Estimated by a model fitted to DFT

Task: estimate the ML-predicted HSE06 result for a complex of Ca at a Hf site and an extra, interstitial Mn atom in monoclinic HfO2 (remark: shallow levels aren't counted).
Answer: +2/+1 level, VBM-referenced 1.99 eV

Task: estimate the estimated HSE06 result for a single P atom replacing Si and P occupying one O site on neighbouring sites in alpha-quartz SiO2 (space group P3221) (remark: shallow levels aren't counted).
Answer: +1/0 charge-state transition energy above the VBM 2.52 eV

Q: What does estimated HSE06 give for a Re_Zr substitution paired with substitutional yttrium on the hafnium sublattice in Hf0.5Zr0.5O2 in hafnia's polar orthorhombic form, with Hf and Zr in alternate (001) planes (remark: shallow levels aren't counted)?
A: The transition level above valence band (-3/-4) is 5.26 eV.

Task: estimate the ML-predicted HSE06 result for Se substituting for Si beside N in place of one C atom in 4H-SiC (remark: shallow levels aren't counted).
Answer: thermodynamic 0/-1 level above the valence band 2.95 eV

Task: estimate the ML-estimated HSE06 result for Sn at a site normally held by Si immediately neighbouring a single P atom replacing Si in beta-Si3N4 (remark: shallow levels aren't counted).
Answer: transition level for +1/-1 relative to the VBM 3.58 eV

Task: estimate the ML-predicted DFT-HSE06 result for a defect pair of Zr-site Ti and a vanadium interstitial in m-ZrO2 (remark: shallow levels aren't counted).
Answer: (-1/-2) defect level above the top of the valence band 5 eV

Task: estimate the surrogate HSE06 result for a complex of a Co_i interstitial and a Na_i interstitial in h-BN (space group P63/mmc) (remark: shallow levels aren't counted).
Answer: +1/0 charge-state transition energy above the VBM 3.54 eV

Task: estimate the ML-HSE06 result for the Mg_Al substitutional defect immediately neighbouring S on the O sublattice in corundum (Al2O3) (remark: shallow levels aren't counted).
Answer: (0/-1) level measured from the valence band maximum 2.42 eV